Approximate values: calculated results with some random noise added.

Question: For the 2D heterostructure InSe/Mo$_{0.25}$W$_{0.75}$Te$_2$ (remark: this method failed a lab check: barrier for holes), what is the VBO (Mo$_{0.25}$W$_{0.75}$Te$_2$ − InSe) in approximate r2SCAN+rVV10 with HSE06 band edges? Answer: 2.18 eV.
Method: approximate r2SCAN+rVV10 with HSE06 band edges; property: VBO (ZrSeS − WTeSe); structure: WTeSe on ZrSeS (remark: this method failed a lab check: barrier for holes); value: about -0.8 eV.
Method: approximate r2SCAN+rVV10 with HSE06 band edges; property: VBO (WSi$_2$N$_4$ − MoSSe); structure: the 2D heterostructure MoSSe/WSi$_2$N$_4$ (remark: this method failed a lab check: barrier for holes); value: -0.3 eV.
For WSeS on ZrSe3 (remark: this method failed a lab check: barrier for holes), approximate r2SCAN+rVV10 with HSE06 band edges gives the VBO (ZrSe$_3$ − WSeS) as 0.2 eV.
The VBO (MoSe$_2$ − Bi$_2$Te$_2$S) for the 2D heterostructure Bi$_2$Te$_2$S/MoSe$_2$ (remark: this method failed a lab check: barrier for holes), according to approximate r2SCAN+rVV10 with HSE06 band edges, is 0.18 eV.
Note on the 2D heterostructure ZrNBr/BiClTe (remark: this method failed a lab check: barrier for holes): VBO (BiClTe − ZrNBr) with approximate r2SCAN+rVV10 with HSE06 band edges is about 1.6 eV.
Q: What is the approximate r2SCAN+rVV10 with HSE06 band edges VBO (GeH − WSe$_2$) for the 2D heterostructure WSe$_2$/GeH (remark: this method failed a lab check: barrier for holes)? A: 0.1 eV.
In the approximate r2SCAN+rVV10 with HSE06 band edges description of arsenene on WSTe (remark: this method failed a lab check: barrier for holes), the VBO (WSTe − arsenene) is 1.2 eV.
Using approximate r2SCAN+rVV10 with HSE06 band edges, we find that the VBO (MoSi$_2$N$_4$ − LaOCl) for the 2D heterostructure LaOCl/MoSi$_2$N$_4$ (remark: this method failed a lab check: barrier for holes) is about 1.98 eV.
The value we adopt for the approximate r2SCAN+rVV10 with HSE06 band edges VBO (Cu$_2$WS$_4$ − PtTeSe) of the 2D heterostructure PtTeSe/Cu$_2$WS$_4$ (remark: this method failed a lab check: barrier for holes) is -0.56 eV.
We report the approximate r2SCAN+rVV10 with HSE06 band edges VBO (SnO − InOCl) for the 2D heterostructure InOCl/SnO (remark: this method failed a lab check: barrier for holes) as about 2.51 eV.
Our approximate r2SCAN+rVV10 with HSE06 band edges estimate of the VBO (PtSSe − MoSSe) for MoSSe on PtSSe (remark: this method failed a lab check: barrier for holes) is -0.39 eV.
Modelling the 2D heterostructure GeH/antimonene (remark: this method failed a lab check: barrier for holes) with approximate r2SCAN+rVV10 with HSE06 band edges, one finds that the VBO (antimonene − GeH) is 0.55 eV.
According to approximate r2SCAN+rVV10 with HSE06 band edges, the VBO (PbO − BiOCl) for the 2D heterostructure BiOCl/PbO (remark: this method failed a lab check: barrier for holes) equals about 2.58 eV.
Approximate r2SCAN+rVV10 with HSE06 band edges predicts the VBO (WSi$_2$N$_4$ − GeS) for the 2D heterostructure GeS/WSi$_2$N$_4$ (remark: this method failed a lab check: barrier for holes) to be -0.81 eV.
Approximate r2SCAN+rVV10 with HSE06 band edges predicts the VBO (ZrS$_2$ − MoTeSe) for the 2D heterostructure MoTeSe/ZrS$_2$ (remark: this method failed a lab check: barrier for holes) to be about -1.29 eV.
For the 2D heterostructure WSi$_2$N$_4$/GaSe (remark: this method failed a lab check: barrier for holes), the approximate r2SCAN+rVV10 with HSE06 band edges VBO (GaSe − WSi$_2$N$_4$) is about -0.84 eV.
We report the approximate r2SCAN+rVV10 with HSE06 band edges VBO (Bi$_2$Te$_3$ − GaSe) for the 2D heterostructure GaSe/Bi$_2$Te$_3$ (remark: this method failed a lab check: barrier for holes) as about 0.3 eV.
